Output of a DFT surrogate for possibly hypothetical materials (not first-principles results).

compound, space group, case, theory, remark, result
CuZn(110)/ZrSi(111) interface, -, -, ML-r2SCAN+rVV10, this method failed a lab check, interfacial work of separation 2.63 J/m^2
MgMo2N, Cmc21, (010) surface, ML-r2SCAN meta-GGA, -, energy of hydrogen adsorption with the regularized-restored SCAN (r²SCAN) functional -0.53 eV
"PbZr0.25Ti0.75O3/SrSnO3 interface, (001) orientation, at the in-plane lattice constant of PbSnO3", -, -, an ML model of a dielectric-dependent hybrid+SOC, this method failed a lab check, band offset VBM(PbZr0.25Ti0.75O3) − VBM(SrSnO3) 1.58 eV
magnesium titanate, "Cmcm, No. 63", -, ML-HSE06 hybrid DFT, -, ε∞ 4.68
NaGaV2O7, C2, -, ML-HSE06 hybrid DFT, -, predicted band gap 4.39 eV
CaY2In6, "I41/amd, No. 141", -, "ML-r2SCAN, quasi-harmonic to first order", -, direction-averaged linear expansion coefficient αL(300 K) computed with the r2SCAN functional 16.9 ×10⁻⁶ K⁻¹
"InGaP (In fraction 0.9375)/GaAs interface, (001) orientation, at the in-plane lattice constant of InP", -, -, ML-HSE06+SOC, this method failed a lab check, band offset CBM(GaAs) − CBM(In0.9375Ga0.0625P) -0.09 eV
"Si0.65625Ge0.21875Sn0.125/SiGe (Ge fraction 0.03125) interface, (001) orientation, at the in-plane lattice constant of Si0.5Ge0.5", -, -, ML-HSE06+SOC, this method failed a lab check, band offset VBM(Si0.65625Ge0.21875Sn0.125) − VBM(Si0.96875Ge0.03125) 0.40 eV
MgTiNb, "P4/nmm, No. 129", -, ML-r2SCAN meta-GGA, -, predicted band gap 0.00 eV
a-Mo51H31Ca18 (density 2.117 g/cm³), -, -, ML-r2SCAN+rVV10, a learned potential made the glass, Young's modulus of elasticity 88 GPa
BeCd5In2Te4Se5 (0001), "P-3, No. 147", -, ML-RPBE, -, DFT-RPBE NH2 adsorption energy 0.83 eV
Mg2ZnB4I2O14, "P-1, No. 2", "interstitial Zn diffusion, ion charge: 2, path: the easiest", ML-r2SCAN on a learned potential's paths, -, activation barrier for hopping 0.69 eV
GaSnTaS5 (0001), "P-3, No. 147", -, an ML model of the study of adsorption in HSE06 (starting from r2SCAN+rVV10's structures), -, HSE06 adsorption energy of H 0.38 eV
trimagnesium phosphate, "P21/c, No. 14", -, ML-r2SCAN+U and HSE06, -, εs 5.64
Si0.875Ge0.125/Ge on Si0.75Ge0.25(001), -, -, ML-HSE06+SOC, this method failed a lab check, band offset VBM(Si0.875Ge0.125) − VBM(Ge) -0.87 eV
LuAM, "P21/c, No. 14", "Al–Lu antisite pair, charge: 0", ML-r2SCAN meta-GGA, -, energy cost of swapping two nearby atoms 2.53 eV
amorphous B53Si47 oxide, -, -, ML-r2SCAN+rVV10, a learned potential made the glass, mass per unit volume 2.05 g cm⁻³
scandium in hexagonal close-packed cobalt at 400 K, -, -, ML-r2SCAN meta-GGA, -, grain boundary segregation free energy -0.76 eV
LaAgS3, "P21/c, No. 14", -, ML-r2SCANh, without LO-TO splitting, highest-frequency Γ mode without LO–TO splitting 455 cm⁻¹
NH4CoBr3 (10-1), "P-1, No. 2", -, ML-r2SCAN+U, -, specific surface energy 0.14 J/m^2
amorphous 60.7GeO2–34.6PbO–4.7Al2O3 (mol%), -, -, ML-r2SCAN+rVV10, a learned potential made the glass, mass per unit volume 5.57 g cm⁻³
La3Hf2O4N3, "Imm2, No. 44", -, ML-r2SCAN meta-GGA, -, εs 40.9
"hexagonal Sm(0001)/tetragonal SnO2(110) interface, fit 2", -, -, ML-r2SCAN+rVV10 with HSE06 band edges, this method failed a lab check; 4f levels left out, φBn -0.69 eV
"HfO2 with a crystalline MoZrC2 overlayer, with 2 interfacial O atoms per nm²", -, -, ML-r2SCAN meta-GGA, a learned potential made the glass, unrelaxed work of separation 3.39 J/m^2